Estimates for ideal, clean interfaces

## tetragonal Mo2N(100)/tetragonal Co2B(101) stack
ML-estimated r2SCAN+rVV10 results
ideal work of separation: 3.91 J m-2

## Pm-3m LuMg(110) on P42/mnm SnO2(100)
ML-estimated r2SCAN+rVV10 results
remark: this method failed a lab check: work of separation
ideal work of separation: 5.27 J m-2

## rhombohedral NaInSe2(10-14)/tetragonal BaTe3(001) stack
ML-estimated r2SCAN+rVV10 results
ideal work of separation: 0.27 J m-2

## cubic BaNbO3(100)/orthorhombic CoGe2(111) stack
ML-estimated r2SCAN+rVV10 results
ideal work of separation: 1.38 J m-2

## tetragonal LuVO4(110)/cubic GeTe(100) stack
ML-estimated r2SCAN+rVV10 results
ideal work of separation: 0.25 J m-2

## hexagonal Pt2Ge(10-11)/wurtz-stannite AgCd2GaS4(100) stack
ML-estimated r2SCAN+rVV10 results
remark: this method failed a lab check: work of separation
ideal work of separation: 1.46 J m-2

## monoclinic CuAl(11-2)/hexagonal Tm(0001) stack
ML-estimated r2SCAN+rVV10 results
ideal work of separation: 3.1 J m-2

## face-centered cubic Pd(110)/cubic CrN(100) stack
ML-estimated r2SCAN+rVV10 results
remark: this method failed a lab check: work of separation
ideal work of separation: 2.47 J m-2

## P4/nmm InBi(001) on Im-3m W(100)
ML-estimated r2SCAN+rVV10 results
ideal work of separation: 2.82 J m-2

## F-43m GaN(100) on P4mm PbTiO3(100)
ML-estimated r2SCAN+rVV10 results
ideal work of separation: 1.95 J m-2

## L12 ScRh3(111)/cubic Si(110) stack
ML-estimated r2SCAN+rVV10 results
remark: this method failed a lab check: work of separation
ideal work of separation: 3.93 J m-2

## I41md TaP(101) on Fm-3m NdSb(100)
ML-estimated r2SCAN+rVV10 results
ideal work of separation: 1.77 J m-2

## P63/mmc Tm(0001) on P-3m1 Ti2O(01-11)
ML-estimated r2SCAN+rVV10 results
ideal work of separation: 2.71 J m-2

## Al3Sc(111) on BeO(10−10) (wurtzite structure)
ML-estimated r2SCAN+rVV10 results
remark: this method failed a lab check: a work of adhesion's change between two substrates
ideal work of separation: 0.63 J m-2

## CrSi2-type NbGe2(0001)/rhombohedral PdCoO2(01-15) stack
ML-estimated r2SCAN+rVV10 results
ideal work of separation: 3.01 J m-2

## γ-Ni(111)/cubic Mg3NF3(100) stack
ML-estimated r2SCAN+rVV10 results
remark: this method failed a lab check: work of separation
ideal work of separation: 1.32 J m-2

## tetragonal K2PdCl4(111)/orthorhombic Sr2PdO3(001) stack
ML-estimated r2SCAN+rVV10 results
ideal work of separation: 0.33 J m-2

## tetragonal Ir3Si(110)/cubic LaMg(110) stack
ML-estimated r2SCAN+rVV10 results
ideal work of separation: 4.22 J m-2

## orthorhombic Pd7Se4(010)/hexagonal Pt2Ge(10-10) stack
ML-estimated r2SCAN+rVV10 results
ideal work of separation: 2.35 J m-2

## hexagonal C(0001)/cubic AgBr(100) stack
ML-estimated r2SCAN+rVV10 results
remark: this method failed a lab check: work of separation
ideal work of separation: 0.33 J m-2

## orthorhombic Sn2S3(001)/low-BaSi2O5(100) stack
ML-estimated r2SCAN+rVV10 results
ideal work of separation: 0.26 J m-2

## cubic ZnSe(110)/orthorhombic CaZrO3(010) stack
ML-estimated r2SCAN+rVV10 results
ideal work of separation: 0.9 J m-2

## Pnma LaFeO3(100) on I-42m Ag2ZnSnS4(001)
ML-estimated r2SCAN+rVV10 results
ideal work of separation: 0.69 J m-2

## hexagonal close-packed Os(0001)/hexagonal InN(0001)B stack
ML-estimated r2SCAN+rVV10 results
remark: this method failed a lab check: work of separation
ideal work of separation: 3.09 J m-2

## cubic LaRu2(110)/413 MAX phase AlTi4N3(0001) stack
ML-estimated r2SCAN+rVV10 results
ideal work of separation: 4.49 J m-2

## Ag(001) on top of baddeleyite-structured HfO2(−111)
ML-estimated r2SCAN+rVV10 results
remark: this method failed a lab check: a work of adhesion's change between two substrates
ideal work of separation: 0.82 J m-2

## Ce(001) on top of quartz-structured GeO2(0001)
ML-estimated r2SCAN+rVV10 results
remark: this method failed a lab check: a work of adhesion's change between two substrates
ideal work of separation: 1 J m-2

## tetragonal ZrH2(101)/monoclinic Pd5B2(201) stack
ML-estimated r2SCAN+rVV10 results
ideal work of separation: 2.71 J m-2

## P21 HfZrO4(001) [ferroelectric hafnia (100)] on Fm-3m PbTe(100)
ML-estimated r2SCAN+rVV10 results
ideal work of separation: 0.53 J m-2

## hexagonal Nb4AlC3(0001)/tetragonal V3B2(201) stack
ML-estimated r2SCAN+rVV10 results
ideal work of separation: 5.11 J m-2

## Pbam Ru5Si3(010) on Fm-3m Co2FeGa(111)
ML-estimated r2SCAN+rVV10 results
ideal work of separation: 4.78 J m-2

## tetragonal ZnGa2Se4(001)/cubic GaP(100) stack
ML-estimated r2SCAN+rVV10 results
ideal work of separation: 1.59 J m-2